Estimated by a model fitted to DFT

| formula | symmetry | case | method | remark | result |
|---|---|---|---|---|---|
| monoclinic HfO2 | P21/c | As on O's site next to Sn on Hf's site | estimated HSE | shallow levels aren't counted | (+/−) transition level below the conduction band 3.36 eV |
| cubic Y2O3 | Ia-3 | Sb on Y's site next to Zr on Y's site | ML-predicted HSE | shallow levels aren't counted | (3+/+) transition level below the conduction band 2.7 eV |
| bixbyite scandia | - | interstitial As ($\mathrm{As_{i}}$) diffusion, charge state +5 | ML-r²SCAN | - | migration barrier 2.26 eV |
| corundum (aluminum oxide) | - | N incorporated on the O sublattice paired with interstitial Li ($\mathrm{N_{O}}$–$\mathrm{Li_{i}}$) | ML-predicted HSE | shallow levels aren't counted | (4+/2+) transition level above the valence band 0.67 eV |
| diamond-cubic germanium | Fd$\bar{3}$m, No. 227 | substitutional W impurity paired with interstitial Na ($\mathrm{W_{Ge}}$–$\mathrm{Na_{i}}$) | ML-estimated HSE | shallow levels aren't counted | (+/0) donor level above the valence band 0.75 eV |
| 3C-silicon carbide | - | S incorporated on the C sublattice paired with interstitial H ($\mathrm{S_{C}}$–$\mathrm{H_{i}}$) | estimated HSE | shallow levels aren't counted | (3+/+) transition level above the valence band 0.58 eV |
| rutile (titanium dioxide) | - | C incorporated on the Ti sublattice paired with Si incorporated on the Ti sublattice ($\mathrm{C_{Ti}}$–$\mathrm{Si_{Ti}}$) | estimated HSE | - | pairing energy for ($\mathrm{C_{Ti}}$–$\mathrm{Si_{Ti}}$)′′ formed from $\mathrm{C_{Ti}}$′′ + $\mathrm{Si_{Ti}}^{×}$ (> 0 is attractive) 0.29 eV |
| diamond cubic silicon | Fd$\bar{3}$m, No. 227 | substitutional N impurity paired with interstitial Fe ($\mathrm{N_{Si}}$–$\mathrm{Fe_{i}}$) | ML-estimated HSE | - | pairing energy for ($\mathrm{N_{Si}}$–$\mathrm{Fe_{i}}$)$^{×}$ formed from $\mathrm{N_{Si}}^{×}$ + $\mathrm{Fe_{i}}^{×}$ (> 0 is attractive) 1.31 eV |
| IGZO | P2/m, No. 10 | Si incorporated on the In sublattice paired with interstitial O ($\mathrm{Si_{In}}$–$\mathrm{O_{i}}$), an ordered alloy | ML-estimated HSE | - | pairing energy for ($\mathrm{Si_{In}}$–$\mathrm{O_{i}}$)$^{•}$ formed from $\mathrm{Si_{In}}^{•}$ + $\mathrm{O_{i}}^{×}$ (> 0 is attractive) 0.53 eV |
| diamond (carbon) | - | substitutional Ni impurity paired with a substitutional S impurity ($\mathrm{Ni_{C}}$–$\mathrm{S_{C}}$) | ML-estimated HSE | shallow levels aren't counted | (−/2−) double acceptor level above the valence band 5.16 eV |
| wurtzite ZnO | P63mc | N on O's site next to Si on O's site | ML-HSE | - | pairing energy for neutral defects (> 0 is attractive) 0.98 eV |
| wurtzite gallium nitride | - | Cd incorporated on the Ga sublattice paired with Se incorporated on the N sublattice ($\mathrm{Cd_{Ga}}$–$\mathrm{Se_{N}}$) | estimated HSE | - | pairing energy for ($\mathrm{Cd_{Ga}}$–$\mathrm{Se_{N}}$)$^{•}$ formed from $\mathrm{Cd_{Ga}}^{×}$ + $\mathrm{Se_{N}}^{•}$ (> 0 is attractive) 0.24 eV |
| monoclinic zirconium dioxide | P2$_1$/c, No. 14 | Lu incorporated on the Zr sublattice paired with Y incorporated on the Zr sublattice ($\mathrm{Lu_{Zr}}$–$\mathrm{Y_{Zr}}$) | ML-HSE | - | pairing energy for ($\mathrm{Lu_{Zr}}$–$\mathrm{Y_{Zr}}$)′′ formed from $\mathrm{Lu_{Zr}}$′ + $\mathrm{Y_{Zr}}$′ (> 0 is attractive) -0.15 eV |
| HfSiO4 | I41/amd | Ag on Si's site next to Sn on Hf's site | ML-HSE | shallow levels aren't counted | (2−/3−) triple acceptor level above the valence band 2.82 eV |
| zinc-blende InP | F-43m | Na on In's site next to interstitial H | ML-predicted HSE | - | pairing energy for ($\mathrm{Na_{In}}$–$\mathrm{H_{i}}$)$^{×}$ formed from $\mathrm{Na_{In}}$′ + $\mathrm{H_{i}}^{•}$ (> 0 is attractive) 1.08 eV |
| 3C-gallium phosphide | - | B incorporated on the Ga sublattice paired with F incorporated on the P sublattice ($\mathrm{B_{Ga}}$–$\mathrm{F_{P}}$) | ML-estimated HSE | - | pairing energy for ($\mathrm{B_{Ga}}$–$\mathrm{F_{P}}$)$^{••}$ formed from $\mathrm{B_{Ga}}^{×}$ + $\mathrm{F_{P}}^{••}$ (> 0 is attractive) 0.64 eV |
| alpha-quartz SiO2 | P3221 | P on O's site next to Zr on Si's site | estimated HSE | shallow levels aren't counted | (2+/+) double donor level above the valence band 1.72 eV |
| rutile tin dioxide | P4$_2$/mnm, No. 136 | Hf incorporated on the Sn sublattice paired with Zn incorporated on the Sn sublattice ($\mathrm{Hf_{Sn}}$–$\mathrm{Zn_{Sn}}$) | ML-HSE | shallow levels aren't counted | (2+/+) double donor level above the valence band 0.04 eV |
| 2H-WSe2 | P63/mmc | Br on Se's site next to Sr on W's site | ML-HSE | - | pairing energy for Fermi level at the valence band maximum (> 0 is attractive) 0.59 eV |
| ordered Hf$_{0.5}$Zr$_{0.5}$O$_2$ | Pc, No. 7 | Si incorporated on the Hf sublattice paired with interstitial Co ($\mathrm{Si_{Hf}}$–$\mathrm{Co_{i}}$), an ordered alloy | ML-HSE | - | pairing energy for neutral defects (> 0 is attractive) 1.09 eV |
| beta-Si3N4 | P63/m | La on Si's site next to Ta on Si's site | surrogate HSE | shallow levels aren't counted | (2+/+) double donor level above the valence band 0.2 eV |
| molybdenite (molybdenum disulphide) | P6$_3$/mmc, No. 194 | interstitial Cu paired with interstitial Li ($\mathrm{Cu_{i}}$–$\mathrm{Li_{i}}$) | estimated HSE | shallow levels aren't counted | (+/0) donor level above the valence band 0.83 eV |
| wurtzite beryllium oxide | P6$_3$mc, No. 186 | Fe incorporated on the Be sublattice paired with interstitial Ni ($\mathrm{Fe_{Be}}$–$\mathrm{Ni_{i}}$) | estimated HSE | - | pairing energy for ($\mathrm{Fe_{Be}}$–$\mathrm{Ni_{i}}$)′ formed from $\mathrm{Fe_{Be}}$′ + $\mathrm{Ni_{i}}^{×}$ (> 0 is attractive) 1.24 eV |
| fluorite-type cobalt disilicide | - | diffusion of the $\mathrm{Li_{Si}}$-$\mathrm{V_{Si}}$ complex | surrogate r²SCAN | - | migration barrier 1.7 eV |